Estimates, from a fitted model

# ML-estimated band-gap energy [eV]; ML-estimated Debye temperature θ_D [K]
MgZn0.94Ca0.06MnO4 = 2.09 571
Ge0.92Sn0.08C = 2.37 685
Bi2Cl4O13 = 4.77 222
SrHgSiSe4 = 2.59 188
KTe2Sb = 0.50 163
Lu0.15Tm0.85AsO4 (space group I4_1/amd, #141) = 5.70 434
Li0.9Zn2GaN0.1O4 = 3.80 454
KBiBe = 0.54 219